These calculated values have been blurred a little, so none is exact.

System: V_{O}-mediated Cl_{O} diffusion in rhombohedral AlLaO3 (R-3c, q=+3) (remark: The guest and the vacancy have formal charges of one sign, so they may repel, and be kept together only by the definition); functional: approximate r²SCAN; migration barrier for 3D diffusion: about 0.83 eV.
The approximate HSE06 value of the (0 0 1) in-plane migration barrier for Sb migration by the interstitial mechanism in WSe2 (P63/mmc, bulk 2H, charge 0, unpaired electrons: 1) (remark: r2SCAN's barrier changed by -0.13 eV from the smaller supercell to the larger, so it may not be converged in the cell's size) is about 0.35 eV.
The predicted migration barrier for 3D diffusion for vanadium migration by the interstitial mechanism in Sc2O3 (Ia-3, bixbyite, charge +2, unpaired electrons: 3), using approximate HSE06, is 2.60 eV.
For migration of the iron interstitial in corundum Al2O3 (R-3c, q=+3, unpaired electrons: 1) (remark: 1 of the search's elastic bands or relaxations gave no result, which could hide a lower path; If the spin changes on the way, to 3 unpaired electrons, the barrier in r2SCAN in the smaller cell could be as low as 3.35 eV; If the spin changes on the way, to 5 unpaired electrons, the barrier in r2SCAN could be as low as 2.87 eV; In HSE06 the form with 5 unpaired electrons is 0.38 eV lower, and its own barrier is 2.80 eV), the [0 0 1] migration barrier expected from approximate HSE06 is about 3.67 eV.
[approximate r²SCAN] The [0 0 1] migration barrier for migration of the palladium interstitial in rutile GeO2 (P4_2/mnm, q=0) is about 0.17 eV.
As for V_{Ru}-mediated Al_{Ru} diffusion in hcp Ru (P6_3/mmc), the migration barrier for 3D diffusion with approximate r²SCAN comes out at 2.56 eV.
Approximate HSE06 predicts the migration barrier for 3D diffusion for O migration by the interstitial mechanism in YF3 (Pnma, orthorhombic, charge 0) to be about 0.27 eV.
Approximate r²SCAN migration barrier for 3D diffusion for migration of the palladium interstitial in wurtzite BeO (P6_3mc, q=+2): 1.1 eV.
The predicted [0 0 1] migration barrier for migration of the molybdenum interstitial in α-quartz GeO2 (P3_121, q=+2, unpaired electrons: 2), using approximate HSE06, is 1.60 eV.
According to approximate r²SCAN, the migration barrier for 3D diffusion for migration of the nickel interstitial in zinc-blende GaP (F-43m, q=0) equals about 0.7 eV.
For migration of the tungsten interstitial in ordered zinc-blende As2GaIn (P-4m2, q=+2, unpaired electrons: 2) (remark: The search reached its limit of time before it had tried every likely hop, so a lower path is likelier than usual; If the spin changes on the way, to 4 unpaired electrons, the barrier in HSE06 could be as low as 0.90 eV), the approximate r²SCAN (0 0 1) in-plane migration barrier is 1.64 eV.
The value we adopt for the approximate HSE06 migration barrier for 3D diffusion of migration of the hydrogen interstitial in fluorite-type CaF2 (Fm-3m, q=-1) is about 0.91 eV.
Next is Co migration by the interstitial mechanism in CdTe (F-43m, zinc-blende, charge +1, unpaired electrons: 2) (remark: The search reached its limit of time before it had tried every likely hop, so a lower path is likelier than usual), where approximate r²SCAN puts the migration barrier for 3D diffusion at about 0.04 eV.
As for migration of the tungsten interstitial in rhombohedral FOY (R-3m, q=+2) (remark: In r2SCAN the search met a form with two or more host atoms on other elements' sites, 3.1 eV under the path's top), the (0 0 1) in-plane migration barrier with approximate r²SCAN comes out at 4.58 eV.
In the case of V_{As}-mediated Te_{As} diffusion in zinc-blende AsB (F-43m, q=-2) (remark: In r2SCAN the search met a form with two or more host atoms on other elements' sites, 8.0 eV under the path's top; The r2SCAN search in 64 sites also met a path whose top is at only about 7.8 eV; The program warned of excitonic_instability at the lowest form or on the highest hop, so an electronic state may not be the lowest), the migration barrier for 3D diffusion from approximate HSE06 is about 9.54 eV.
